Estimated by a model fitted to DFT

Q: What does estimated HSE give for interstitial Ga next to interstitial H in wurtzite GaN in P63mc?
A: The binding energy of the complex for (Ga_{i}-H_{i})[0] from Ga_{i}[+] + H_{i}[−] (energy released on pairing) is 1.77 eV.

Task: estimate the estimated HSE result for F on C's site next to Mg on Si's site in 4H-SiC in P63mc (remark: shallow levels aren't counted).
Answer: (0/−) level relative to the valence band maximum 1.88 eV

Q: What does ML-HSE give for the Fe_{Al}–N_{i} center in aluminum nitride (AlN)?
A: The binding energy of the complex for neutral defects (energy released on pairing) is 1.14 eV.

Q: What does ML-estimated r²SCAN give for K migration by the interstitial mechanism in CaF2 in Fm-3m (fluorite-type, charge +1)?
A: The migration barrier is 2 eV.

Q: What does ML-estimated HSE give for the La_{Zr}–F_{i} center in ordered Hf0.5Zr0.5O2 in Pc, No. 7 (atomically ordered alloy)?
A: The binding energy of the complex for (La_{Zr}-F_{i})[0] from La_{Zr}[0] + F_{i}[0] (energy released on pairing) is 1.51 eV.

Task: estimate the ML-estimated r²SCAN result for diffusion of interstitial N in polar orthorhombic hafnia (1- charge state).
Answer: migration barrier 0.89 eV

Q: What does ML-predicted HSE give for the Be_{Hf}–Sn_{Si} center in hafnon (hafnium orthosilicate)?
A: The binding energy of the complex for (Be_{Hf}-Sn_{Si})[−] from Be_{Hf}[−] + Sn_{Si}[0] (energy released on pairing) is 0.91 eV.

Task: estimate the estimated HSE result for the C_{O}–Y_{Si} center in α-quartz silicon dioxide in P3221, No. 154 (remark: shallow levels aren't counted).
Answer: (2−/3−) level relative to the valence band maximum 6.15 eV